crystal	space group	case	theory	isotopically pure lattice thermal conductivity [W/(m K)]
CrCu3S3	R-3, no. 148	at 300 K	ML-r²SCAN+rVV10	1.60